LaAu4Ge2 in Cmmm, (061) surface by ML-r2SCAN -> vacuum work function 4.28 eV
Ta7MoN8 in P-62m, (11-21) surface by ML-r2SCAN -> vacuum work function 4.16 eV
CaAu2Bi3 in C2/m, (31-2) surface by ML-r2SCAN -> vacuum work function 3.93 eV
orthorhombic Co₅InAlY₂La in #51, (100) surface by ML-r2SCAN -> vacuum work function 3.57 eV